A fitted model's guesses for possibly hypothetical materials.

ML-r2SCAN+rVV10 gives KLiPbCl6 (potassium lithium lead chloride) [#149] an electron effective mass m* of 1.40 m_e.
ML-DFT-r2SCAN predicts that CuMgOF2 [Cc] has an electron effective mass m* of 8.4 m_e.
ML-r2SCAN+rVV10 gives Sr2PH [#166] an electron effective mass m* of 0.64 m_e.
ML-r2SCAN+rVV10 gives Rb2MgSiSe4 [#10] an electron effective mass m* of 0.46 m_e.
ML-r2SCAN+rVV10 gives RbAs4O6Br [#191] an electron effective mass m* of 0.61 m_e.
ML-r2SCAN+rVV10 predicts that RbAuPaSb3 (rubidium gold protactinium antimonide) [#63] has an electron effective mass m* of 6.0 m_e.
ML-r2SCAN+rVV10 gives La2AlSe5 (lanthanum aluminum selenide) [#14] an electron effective mass m* of 1.38 m_e.
ML-r2SCAN+U gives CdNi8Co3(PO4)8 [#1] an electron effective mass m* of 28 m_e.
ML-DFT-r2SCAN predicts that Ca4TeS3 [#12] has an electron effective mass m* of 0.43 m_e.
ML-DFT-r2SCAN gives HoPtF7 (holmium platinum fluoride) [#14] an electron effective mass m* of 5.5 m_e.
ML-DFT-r2SCAN gives KS3 [I-43d] an electron effective mass m* of 1.88 m_e.
ML-DFT-r2SCAN gives MgHgZn2Se4 (magnesium mercury zinc selenide) [#82] an electron effective mass m* of 0.132 m_e.
ML-r2SCAN+rVV10 gives K3Tl7AgI13 [P21/c] an electron effective mass m* of 0.73 m_e.
ML-r2SCAN+rVV10 gives K3Al2P3 (potassium aluminum phosphide) [#11] an electron effective mass m* of 0.72 m_e.
ML-r2SCAN+rVV10 predicts that Ba(ClO4)2 [Fddd] has an electron effective mass m* of 0.64 m_e.
ML-r2SCAN+rVV10 predicts that CsHBrCl [Cm] has an electron effective mass m* of 0.43 m_e.
ML-r2SCAN+rVV10 predicts that Na3NbSeS3 [#12] has an electron effective mass m* of 2.02 m_e.
ML-DFT-r2SCAN predicts that CoSb2O4 [P42/mbc] has an electron effective mass m* of 1.08 m_e.
ML-DFT-r2SCAN predicts that Rb2BeSiO4 [#124] has an electron effective mass m* of 0.46 m_e.
ML-r2SCAN+U+rVV10 predicts that PbCd2Br6 (lead cadmium bromide) [#12] has an electron effective mass m* of 0.54 m_e.
ML-r2SCAN+rVV10 predicts that Sb2O2(SeO3) [#48] has an electron effective mass m* of 0.92 m_e.
ML-DFT-r2SCAN predicts that AlHPo [#187] has an electron effective mass m* of 0.211 m_e.
ML-DFT-r2SCAN predicts that Eu5SiO4I6 [#185] has an electron effective mass m* of 0.68 m_e.
ML-r2SCAN+rVV10 gives C12H9Li3As2N2O12 [P-1] an electron effective mass m* of 8.9 m_e.
ML-r2SCAN+rVV10 predicts that Cs3SrYSb2Au [#1] has an electron effective mass m* of 0.77 m_e.
ML-r2SCAN+U predicts that Ba2MnFeNi2F12 [#16] has an electron effective mass m* of 17.4 m_e.
ML-DFT-r2SCAN gives BaCaTi2S6 (barium calcium titanium sulfide) [#123] an electron effective mass m* of 0.34 m_e.
ML-DFT-r2SCAN predicts that Ca2Pr2S3O12 [#31] has an electron effective mass m* of 4.6 m_e.
ML-DFT-r2SCAN predicts that K3PdF6 (potassium palladium fluoride) [#111] has an electron effective mass m* of 6.7 m_e.
ML-r2SCAN+U gives ZnCrP2O7 [#14] an electron effective mass m* of 7.8 m_e.
ML-r2SCAN+rVV10 predicts that Pb11Nb6S28 (lead niobium sulfide) [#1] has an electron effective mass m* of 2.29 m_e.
ML-r2SCAN+rVV10 predicts that Rb2Na2GeSe4 [C2/c] has an electron effective mass m* of 0.48 m_e.